Estimates for ideal, clean interfaces

1. Pnnm copper diselenide (010) on Cmc2₁ tungsten diphosphide (021): ML-estimated r2SCAN+rVV10 work per unit area to separate the interface into two free surfaces 0.5 J m-2
2. Pmc2₁ InGaN₂(100) [wurtzite (11-20)] on C2/m alumina(100): ML-estimated r2SCAN+rVV10 work per unit area to separate the interface into two free surfaces 0.8 J m-2
3. I4/mmm indium(110) on C2/m indium germanate (010): ML-estimated r2SCAN+rVV10 (remark: this method failed a lab check: work of separation) work per unit area to separate the interface into two free surfaces 1.4 J m-2
4. aluminum nitride (101̄0)–nickel(001) interface: ML-estimated r2SCAN+rVV10 (remark: this method failed its lab check) reversible work per unit area to separate the interface into two free surfaces 2.8 J m-2
5. Fd3̄m germanium(110) on P6̄2m calcium monophosphide (101̄0): ML-estimated r2SCAN+rVV10 work per unit area to separate the interface into two free surfaces 1.7 J m-2
6. Fm3̄m platinum(100) on Amm2 barium titanate (100): ML-estimated r2SCAN+rVV10 (remark: this method failed a lab check: work of separation) work per unit area to separate the interface into two free surfaces 2.1 J m-2
7. P-6m2 LiPd(10-10) on Fd-3m Ge(100): ML-estimated r2SCAN+rVV10 (remark: this method failed a lab check: work of separation) work per unit area to separate the interface into two free surfaces 3.1 J m-2
8. P6₃/mmc Ta₂AlC(0001) on Pm3̄m lanthanum hexaboride (111): ML-estimated r2SCAN+rVV10 work per unit area to separate the interface into two free surfaces 4.3 J m-2
9. Fm3̄m potassium chloride (110) on Immm RbO(011): ML-estimated r2SCAN+rVV10 work per unit area to separate the interface into two free surfaces 0.3 J m-2
10. Pnnm chromium tetraboride (001) on Pnma neodymium gallate (110): ML-estimated r2SCAN+rVV10 (remark: this method failed a lab check: work of separation) work per unit area to separate the interface into two free surfaces 2 J m-2
11. Pnma LaAsTe(001) on P6₃/mmc lanthanum fluoride selenide (101̄0): ML-estimated r2SCAN+rVV10 work per unit area to separate the interface into two free surfaces 0.7 J m-2
12. P2/c indium niobate (010) on Pnma Sr₃SiO(100): ML-estimated r2SCAN+rVV10 work per unit area to separate the interface into two free surfaces 1.4 J m-2